1. amorphous 79.5SiO$_2$–10.8Lu$_2$O$_3$–9.6Al$_2$O$_3$ (mol%): ML-r²SCAN with HSE06's shift (remark: a learned potential made the glass; this method failed a lab check) index of refraction at 633 nm 1.584
2. ScAg$_9$Ni$_2$ (No. 6): ML-r2SCAN imaginary part of the interband dielectric function at 3 eV 8.1
3. Ba$_3$Hf$_2$ZrAs$_6$ (No. 12): ML-r2SCAN universal anisotropic index 0.77
4. Ba$_{24}$TlAs$_{15}$Cl$_5$ (No. 52): ML-r²SCAN+rVV10 E$_{coh}$ 4.02 eV atom⁻¹
5. ZnSi2Bi2 (P21/c): ML-r²SCAN+rVV10 E-modulus 49.4 GPa
6. Ba4La3PuTe8 (R-3m): ML-HSE06 predicted E$_g$^SOC 0.03 eV
7. Nb3Co6Ag8As2 (Pm): ML-r2SCAN predicted E$_g$^SOC 0.00 eV
8. Ag$_2$MgSiS$_4$ (No. 31): ML-r2SCAN density of states effective mass for electrons 0.258 m_e